Provenance: each value below was estimated by a machine-learned model emulating the named method, and none was calculated or measured. Some random noise has been added.

The ML-estimated r2SCAN+rVV10 value of the film-substrate work of separation (including relaxation, with the impurity remaining on the surface where it is more stable) for Co(0001) on fluorite-structured CaF2(111) with a sheet density of 5.2e14 C atoms per cm² trapped beneath the film (remark: this method failed a lab check: a work of adhesion's change between two substrates) is 0.45 J/m^2.
Within ML-estimated HSE06, the interstitial trapping energy for a single Mo interstitial bound to a monovacancy with three P substituted in its first shell in germanium (remark: all defects neutral) comes to 3.3 eV.
Method: ML-estimated HSE06; property: pairing energy (positive = bound) for neutral pair from neutral constituents; structure: the F–Zn complex (F_i–Zn_Si) in Si; value: 1.6 eV.
Result for substitutional Al on the Si site at the interface between Zn and Si(001) (remark: an idealized interface), ML-estimated r²SCAN level, segregation energy per atom (most stable interface position minus a position inside the semiconductor): -1.4 eV.
Modelling the phosphorus-palladium pair (P(Ge)–Pdᵢ) in α-quartz germanium dioxide (P3₁21, trigonal) with ML-estimated HSE06, one finds that the pairing energy (positive if bound) for neutral pair from neutral constituents is about 1.3 eV.
For a system consisting of the Hf interstitial held at the vacancy-dopant cluster C3V in diamond-cubic Ge (Fd-3m), the ML-estimated HSE06 trapping energy (energy released when the neutral cluster binds one more neutral interstitial) is 6.3 eV.
Using ML-estimated HSE06, we find that the binding energy (positive if they attract) (between neutral defects) for P$_{\mathrm{Ge}}$-Re$_{\mathrm{Ge}}$ in diamond-cubic germanium (Fd-3m) is about 1.6 eV.
In the ML-estimated HSE06 description of interstitial Al next to interstitial Zr in zinc-blende GaSb (F-43m), the E_bind for neutral defects (isolated defects minus complex) is 0.9 eV.
What does ML-estimated HSE06 give for the complex binding energy (neutral defects, positive = bound) of the Fe-Ru pair (Fe_i–Ru_i) in θ-Al2O3 (No. 12)? 2.1 eV.
The table lists the ML-estimated HSE06 pair binding energy (energy released on pairing) for neutral pair from neutral constituents for a nearest-neighbor O_i–Be_In pair in CuAu-I ordered GaInAs2 (P-4m2, ordered alloy structure) as 1.1 eV.
Result for interstitial Mn next to interstitial Nb in diamond cubic Si (Fd-3m), ML-estimated HSE06 level, binding energy (positive if they attract) (between neutral defects): 1.0 eV.
The value we adopt for the ML-estimated r²SCAN best-site segregation energy (interface minus semiconductor interior) of substitutional Mg on the Si site where a-SnO2 meets Si(001) (remark: an idealized interface; a learned potential made the glass) is -3.77 eV.
Our ML-estimated r2SCAN+rVV10 estimate of the work of separation for molybdenum disilicide-structured WSi2(001) covered first with O impurities at 1.1e15 cm⁻² and then with Ag(001) (remark: this method has passed no lab check, and failed one on pairs that react) is 0.42 J/m^2.
Density functional theory with ML-estimated r²SCAN puts the work of adhesion (energy per area to part the interface into relaxed surfaces, leaving the impurity where the energy is lower) for K(110) on calcium hexaboride-structured YB6(111) with C at 6.2 atoms per nm² trapped beneath the film (remark: not checked against measurements) at 0.41 J/m^2.
